Estimates only: a machine-learned model predicted what each named method would give, and no value below is a calculation or measurement. Some random noise has been added.

Applied to the nearest-neighbour pair of substitutional Mn on the W site and the W monovacancy in monolayer WS2, estimated HSE06 gives the neutral-pair binding energy as 0.8 eV.
If you need the binding energy for an extra Ag atom between lattice sites and C substituting for Te on neighbouring sites in zinc-blende ZnTe (remark: all defects neutral), estimated HSE06 gives 2.1 eV.
Turning to wurtzite BeO with the Cl_O substitutional defect sitting right next to Mo on the Be sublattice (remark: all defects neutral), the estimated HSE06 defect-pair binding energy amounts to -0.2 eV.
The entry for the 1NN complex of Re occupying one Ga site with the Na interstitial in Ga2O3 (C2/m) (remark: all defects neutral) records the estimated HSE06 pairwise binding energy as 0.2 eV.
The short answer is that the estimated HSE06 binding energy for the nearest-neighbour pair of a single S interstitial and Ge on the Si sublattice in HfSiO4 (remark: all defects neutral) is 1.1 eV.
Estimated HSE06 | a defect pair in monolayer WSe2 with Co at a site normally held by W next to an added Hf atom on top of the layer | pair binding strength (energy by which the neutral pair lies below its separate neutral constituents) | 4.29 eV
Evaluating the binding energy for a complex of one S atom in place of a host O atom and an extra Mo atom between lattice sites at nearest-neighbour separation in ZrSiO4 (remark: all defects neutral) with estimated HSE06 gives 0.98 eV.
According to estimated HSE06, the pair dissociation energy (energy needed to split the neutral pair into isolated neutral defects) for a single Nb interstitial adjacent to one Be atom in place of a host Ca atom in fluorite CaF2 equals 2.12 eV.
The binding energy obtained with estimated HSE06 for a single O interstitial with one P atom in place of a host S atom as its nearest neighbour in bulk 2H-WS2 (remark: all defects neutral) is 1.67 eV.
Estimated HSE06 predicts the defect-defect binding energy for a complex of an extra Pd atom between lattice sites and Mg at a site normally held by Al at nearest-neighbour separation in θ-Al2O3 (remark: all defects neutral) to be 5.3 eV.
This section concerns the 1NN complex of the B_i defect with one vanadium atom in an interstitial position in zinc-blende ZnS, whose association energy (energy released on pairing, with all species neutral) in estimated HSE06 is about 3.5 eV.
Property: neutral-state binding energy; system: the first-neighbour pair formed by the Fe interstitial and a single Na interstitial in TiO2 (I41/amd); estimated HSE06 value: 0.69 eV.
In estimated HSE06, the pair binding energy (energy of the isolated neutral defects minus that of the neutral pair) associated with SiC (F-43m) containing one Ti atom in an interstitial position and a single Ta atom replacing Si as nearest neighbours is 0.9 eV.
According to estimated HSE06, the pair binding strength (energy by which the neutral pair lies below its separate neutral constituents) for crystalline InGaZnO4, with Ga and Zn ordered in rows containing the P-on-In substitution and Te substituting for O as nearest neighbours equals 0.4 eV.
Based on estimated HSE06, the pairwise binding energy for Sn occupying one Ga site and Al at an interstitial site in adjacent positions in the GaP (F-43m) lattice (remark: all defects neutral) is estimated at 0.54 eV.
The estimated HSE06 prediction for the binding energy (separated minus paired, all defects neutral) of GaAs (F-43m) containing Ca at a site normally held by Ga and one Ta atom in an interstitial position as nearest neighbours is 1.97 eV.
We consider the nearest-neighbour configuration of the P-on-Al substitution and Fe at an interstitial site in zinc-blende AlAs, for which the estimated HSE06 neutral-state binding energy is 1.5 eV.
Based on estimated HSE06, the pairwise binding energy for the B interstitial immediately neighbouring a single Sb atom replacing O in GeO2 (P42/mnm) (remark: all defects neutral) is estimated at about 0.0 eV.
